ML-r²SCAN+rVV10 predicts that La3Zn4Pb2O15 (R3m, #160) has a predicted band gap of 0.0 eV. ML-RPBE gives MnAsTe4(110) (P2/m, #10) an adsorption energy of H by RPBE of 0.3 eV. ML-r²SCAN+rVV10 gives the (023) surface of TlLaP2Se6 (P21/c) a surface energy of 0.3 J/m2. ML-HSE06 + SOC predicts that the junction between Al0.5In0.5P and AlP0.5625As0.4375, coherently strained to (001)-oriented InP (remark: this method failed a lab check) has an electron barrier from the first layer into the second of -0.2 eV. ML-r2SCAN meta-GGA predicts that Ba6Pd2Ag (P-31m, #162) has a predicted band gap of 0.0 eV. an ML model of the study of adsorption in HSE06+D4 (starting from r²SCAN's structures) gives Ca14Nb2CoPd35Se14(001) (Fmmm, #69) an adsorption energy of CO by HSE06+D4 of -1.4 eV. ML-HSE06 with spin-orbit coupling predicts that Ca2CdGe2O7 (P-421m) has a predicted band gap of 4.5 eV. ML-HSE06 hybrid DFT gives the (100) surface of Si21H13CdClO4 (P-1) (from the bulk band edges) an ionization energy of 5.8 eV. ML-HSE06 hybrid DFT predicts that Ag2CuVTe4(100) (P-42m, #111) (from the bulk band edges) has an ionization energy of 4.5 eV. ML-r²SCAN+rVV10 gives a dilute Ag impurity in Sb (R-3m, #166) a heat of solution from its element of 0.9 eV. ML-r²SCAN+rVV10 gives Mo5Si3(100) on monoclinic ZrO2(111) (remark: this method failed a lab check) a work of separation of 1.8 J/m². ML-r2SCAN meta-GGA gives Sc2Cr4Ge5 (Cmmm, #65) a shear modulus of 75 GPa.